Estimates only: a machine-learned model predicted what each named method would give, and no value below is a calculation or measurement. Some random noise has been added.

Within the estimated r2SCAN+rVV10 approximation, the work of separation (relaxed, with the impurity staying on whichever surface gives the lower energy) for Na(110)/bixbyite-type Sc2O3(110) with F at a coverage of 1.25 ML between film and substrate (remark: this method failed a lab check: a work of adhesion's change between two substrates) takes the value 0.87 J/m2.
Turning to C on the Al sublattice adjacent to an interstitial Al atom in Al2O3 (R-3c), the estimated HSE06 binding energy (neutral pair relative to its separate neutral parts, positive if bound) amounts to 3.9 eV.
For the nearest-neighbour pair of an extra Ni atom on the monolayer and Ni on the W sublattice in monolayer WSe2, the neutral complex binding energy expected from estimated HSE06 is 2.8 eV.
With exchange and correlation described by estimated r2SCAN, the relaxed film-substrate work of separation for the Pt(001)/HfO2(-111) (baddeleyite structure) junction incorporating S impurities at 1.3e15 cm⁻² (remark: not checked against measurements) is 0.0 J/m2.
Q: What is the estimated r2SCAN bulk-to-interface transfer energy (dopant energy at the best interface site minus that in the semiconductor) for an interface between VPd3 and SiGe(001) containing interstitial C (remark: an idealized interface)? A: -1.6 eV.
For the amorphous Si0.6Ca0.4O1.16N0.29/SiGe(001) interface with the As_Si substitutional defect (remark: an idealized interface; a learned potential made the glass), estimated r2SCAN gives the energy of segregation (dopant at the optimal interface site minus dopant in the semiconductor) as about -0.4 eV.
In the estimated r2SCAN description of the Se_Ge substitutional defect at the buried interface of NiGe-covered Ge(001) (remark: an idealized interface), the interfacial dopant segregation energy is about -2.3 eV.
The predicted pair binding energy for a single F atom replacing Te with B on the Cd sublattice as its nearest neighbour in zinc-blende CdTe (remark: all defects neutral), using estimated HSE06, is about 0.5 eV.
This section concerns Ca(001) on WC-ended ζ-Fe2N-type W2C(110) with 1.3e15 P atoms per square centimetre where the two meet (remark: this method has passed no lab check, and failed one on pairs that react), whose interfacial work of separation (both surfaces relaxed, impurity retained by the one that binds it more strongly) in estimated r2SCAN+rVV10 is 2.0 J/m2.
If estimated r2SCAN is used for Au on Si(001) with an interstitial Pd atom at the interface (remark: an idealized interface), the resulting interface segregation energy is about -0.88 eV.
Based on estimated HSE06, the neutral-pair binding energy for a complex of the N-on-Si substitution and the Au_Ge substitutional defect at nearest-neighbour separation in SiGe (F-43m) is estimated at 1.6 eV.
